CaTiO3 (100)/Bi (0001) interface by ML-r2SCAN+rVV10 with HSE06 band edges => n-type barrier height 0.5 eV
Li (space group P63/mmc), dilute Mo solute by ML-DFT-r2SCAN => solution energy relative to the elemental solute 1.8 eV
film of tetragonal MoO2 (101) on SiGe (110) by ML-r2SCAN+rVV10 with HSE06 band edges (remark: this method failed a lab check) => n-type barrier height 0.9 eV
NiAu (01-12) surface (space group R-3m) by ML-DFT-r2SCAN => energy of nitrogen adsorption with the regularized-restored SCAN (r²SCAN) functional 0.6 eV
Ca4AlAs3 (space group P2/c) by ML-r2SCAN+rVV10 => predicted electronic band gap 0.6 eV
Ge2Bi2Se5 (space group Pnma) by ML-DFT-HSE06 => predicted electronic band gap 1.1 eV
a-Hf30.9Sr5.4O56.7N7 by ML-r2SCAN+rVV10 (remark: a learned potential made the glass) => elastic modulus 130 GPa
Li2InGa5 (space group Immm), (105) surface by ML-DFT-r2SCAN => surface energy γ 0.5 J/m²